Surrogate-model predictions

{"formula": "rhombohedral AgScO2(0001)/rhombohedral SrCN2(01-12) interface", "xc": "ML-r2SCAN+rVV10", "work of separation [J/m²]": 1.04}
{"formula": "P6/mmm CoSn(10-10) on Im-3m Na(110)", "xc": "ML-r2SCAN+rVV10", "work of separation [J/m²]": 1.29}
{"formula": "Im-3m W(110) on P21/m Bi2In4S9(001)", "xc": "ML-r2SCAN+rVV10", "remark": "this method failed a lab check: work of separation", "work of separation [J/m²]": 2.64}
{"formula": "Ir(001) on a Nb2O5(111) substrate", "xc": "ML-r2SCAN+rVV10", "remark": "this method failed a lab check: a work of adhesion's change between two substrates", "work of separation [J/m²]": 1.47}
{"formula": "Fd-3m NdPt2(100) on Fm-3m HfC(100)", "xc": "ML-r2SCAN+rVV10", "work of separation [J/m²]": 2.48}
{"formula": "cubic VTc(100)/cubic V3Si(100) interface", "xc": "ML-r2SCAN+rVV10", "work of separation [J/m²]": 5.26}
{"formula": "La(111) on NiSi2(111) (fluorite structure)", "xc": "ML-r2SCAN+rVV10", "remark": "this method has passed no lab check, and failed one on pairs that react", "work of separation [J/m²]": 2.79}
{"formula": "cubic CaSe(100)/rhombohedral CsGeI3(11-20) interface", "xc": "ML-r2SCAN+rVV10", "work of separation [J/m²]": 0.23}
{"formula": "P-3m1 La2O3(01-11) on R-3m TlErS2(0001)", "xc": "ML-r2SCAN+rVV10", "work of separation [J/m²]": 0.36}
{"formula": "rhombohedral PdCoO2(0001)/hexagonal YSi2(10-11) interface", "xc": "ML-r2SCAN+rVV10", "work of separation [J/m²]": 4.4}
{"formula": "cubic BAs(110)/trigonal MgBr2(0001) interface", "xc": "ML-r2SCAN+rVV10", "work of separation [J/m²]": 0.23}
{"formula": "hexagonal MoC(11-20)/hexagonal BaNiO3(11-20) interface", "xc": "ML-r2SCAN+rVV10", "remark": "this method failed a lab check: work of separation", "work of separation [J/m²]": 1.98}
{"formula": "hexagonal Mg(0001)/rhombohedral RbSmSe2(10-14) interface", "xc": "ML-r2SCAN+rVV10", "remark": "this method failed a lab check: work of separation", "work of separation [J/m²]": 0.5}
{"formula": "cubic Pd(111)/monoclinic Y2Si2O7(110) interface", "xc": "ML-r2SCAN+rVV10", "remark": "this method failed a lab check: work of separation", "work of separation [J/m²]": 1.11}
{"formula": "tetragonal W5Si3(100)/tetragonal ScVO4(110) interface", "xc": "ML-r2SCAN+rVV10", "remark": "this method failed a lab check: work of separation", "work of separation [J/m²]": 1.36}
{"formula": "tetragonal Zr5Te4(100)/trigonal CaMg2As2(0001) interface", "xc": "ML-r2SCAN+rVV10", "remark": "this method failed a lab check: work of separation", "work of separation [J/m²]": 0.39}